Estimates for ideal, clean interfaces

{"formula": "P-4m2 InGaP2(100) [zincblende (110)] on P42/mnm SnO2(101)", "xc": "estimated r²SCAN+rVV10", "interface separation energy [J/m^2]": 1.21}
{"formula": "Fm-3m RbH(110)/I-42m Cu₂CdSiTe₄(001) interface", "xc": "estimated r²SCAN+rVV10", "interface separation energy [J/m^2]": 0.94}
{"formula": "Pm-3m VTc(110)/P6₃mc CdSe(0001)A interface", "xc": "estimated r²SCAN+rVV10", "remark": "this method failed a lab check: work of separation", "interface separation energy [J/m^2]": 2.15}
{"formula": "I4/mcm Ta2Si(211) on Pm-3m SrMg(111)", "xc": "estimated r²SCAN+rVV10", "interface separation energy [J/m^2]": 2.18}
{"formula": "Pm-3m ThRh₃(100)/Pm-3m KMgF₃(100) interface", "xc": "estimated r²SCAN+rVV10", "remark": "this method failed a lab check: work of separation", "interface separation energy [J/m^2]": 1.09}
{"formula": "Fm-3m Rh(110)/P6₃mc CdSe(10-10) interface", "xc": "estimated r²SCAN+rVV10", "remark": "this method failed a lab check: work of separation", "interface separation energy [J/m^2]": 2.03}
{"formula": "Fm-3m ZrN(100)/R-3c Ni₃C(10-14) interface", "xc": "estimated r²SCAN+rVV10", "interface separation energy [J/m^2]": 3.39}
{"formula": "Fm-3m Au(100)/Pbcn AlTaO₄(010) interface", "xc": "estimated r²SCAN+rVV10", "remark": "this method failed a lab check: work of separation", "interface separation energy [J/m^2]": 0.76}
{"formula": "I4/mmm Ca₄As₂O(101)/R-3m KErTe₂(10-11) interface", "xc": "estimated r²SCAN+rVV10", "interface separation energy [J/m^2]": 0.95}
{"formula": "Pm-3m NdB₆(111)/I4/mcm Nb₅Ge₃(101) interface", "xc": "estimated r²SCAN+rVV10", "interface separation energy [J/m^2]": 2.85}
{"formula": "Fm-3m Ni(110)/P4₂/mnm RuIn₃(101) interface", "xc": "estimated r²SCAN+rVV10", "remark": "this method failed a lab check: work of separation", "interface separation energy [J/m^2]": 3.1}
{"formula": "P-6m2 NbN(10-10)/I4/m Nb₅Te₄(110) interface", "xc": "estimated r²SCAN+rVV10", "interface separation energy [J/m^2]": 0.88}
{"formula": "Fd-3m LaPt₂(111)/P6₃mc BeO(0001)A interface", "xc": "estimated r²SCAN+rVV10", "remark": "this method failed a lab check: work of separation", "interface separation energy [J/m^2]": 2.37}
{"formula": "R32 Ni₃S₂(01-12)/P-4m2 InGaP₂(112) [zincblende (110)] interface", "xc": "estimated r²SCAN+rVV10", "remark": "this method failed a lab check: work of separation", "interface separation energy [J/m^2]": 1.83}
{"formula": "Cmcm TiSi2(001) on Pmc21 AlInN2(010) [wurtzite (10-10)]", "xc": "estimated r²SCAN+rVV10", "remark": "this method failed a lab check: work of separation", "interface separation energy [J/m^2]": 2.06}
{"formula": "I4/mmm Sr2ZnN2(001) on P42/ncm AuI(001)", "xc": "estimated r²SCAN+rVV10", "interface separation energy [J/m^2]": 0.4}
{"formula": "TiAl(101) on ReO3(110) (rhenium trioxide structure)", "xc": "estimated r²SCAN+rVV10", "remark": "this method has passed no lab check, and failed one on pairs that react", "work of interfacial separation per unit area [J/m^2]": 2.76}
{"formula": "Fm-3m ThGe(100)/P6₃/mcm Y₅Ge₃(10-10) interface", "xc": "estimated r²SCAN+rVV10", "interface separation energy [J/m^2]": 1.94}
{"formula": "Pm-3m MgAu(100)/Pnma TiSi(110) interface", "xc": "estimated r²SCAN+rVV10", "interface separation energy [J/m^2]": 2.16}
{"formula": "P-31m SrSb₂O₆(10-11)/Cmcm Ta₃N₅(001) interface", "xc": "estimated r²SCAN+rVV10", "interface separation energy [J/m^2]": 2.26}
{"formula": "P63/mmc Ti(0001) on I-42d SiO2(110)", "xc": "estimated r²SCAN+rVV10", "remark": "this method failed a lab check: work of separation", "interface separation energy [J/m^2]": 3.08}
{"formula": "P-62m Pt₂Ge(11-21)/Pnnm RuP₂(010) interface", "xc": "estimated r²SCAN+rVV10", "remark": "this method failed a lab check: work of separation", "interface separation energy [J/m^2]": 2.76}
{"formula": "Imm2 Cu₂SnTe₃(010)/P4/nmm PrSF(001) interface", "xc": "estimated r²SCAN+rVV10", "remark": "this method failed a lab check: work of separation", "interface separation energy [J/m^2]": 0.33}
{"formula": "F-43m ZnS(110) on R-3 CaSnO3(0001)", "xc": "estimated r²SCAN+rVV10", "interface separation energy [J/m^2]": 0.43}